Estimates, from a fitted model

Each compound, then its ML-estimated energy gap [electron volts]
YSCl = 3.83
Sc0.04TlCr4.96S8 = 0.97
Gd2CBr2 (P-3m1) = 0.49
VBiS$_2$O$_8$ = 2.27
Li$_{0.94}$Na$_{0.06}$GeBO$_4$ = 5.96
Sr$_{0.95}$Mg$_{0.05}$Mn$_2$Sb$_2$ = 0.72
Cu$_{2.2}$Co$_{0.8}$NO$_{0.396}$ (Pm-3m) = 1.14
Ga0.64Te0.15Sb1.36 = 0.60
ZnCs2GeSe4 = 2.46
Sn4C4Se3S7 = 1.99
Rb$_4$SiS$_4$ = 3.50
WAgLaSe$_2$O$_9$ = 3.46
AlLi4C4O6 = 4.26
CuInS$_{0.64}$Se$_{1.36}$ (I-42d) = 1.09
BiFeO$_6$W = 2.26
BiAg$_2$RbSe$_3$ = 1.02